crystal; method; result
hexagonal CdBr2(0001) [4H polytype]/orthorhombic Ag2BaSnSe4(100) heterostructure, coincidence cell 2; ML-r2SCAN+rVV10 with HSE06 band edges; hole barrier from CdBr2 into Ag2BaSnSe4 -3.0 eV
cubic LiBr(100)/orthorhombic BaI2(100) heterostructure; ML-r2SCAN+rVV10 with HSE06 band edges; hole barrier from LiBr into BaI2 -0.6 eV
cubic SrTiO3(100)/monoclinic As2Te3(201) heterostructure; ML-r2SCAN+rVV10 with HSE06 band edges; hole barrier from SrTiO3 into As2Te3 -1.6 eV
orthorhombic Cd2GeAs4(001)/orthorhombic BiVO4(001) heterostructure; ML-r2SCAN+rVV10 with HSE06 band edges; hole barrier from Cd2GeAs4 into BiVO4 2.9 eV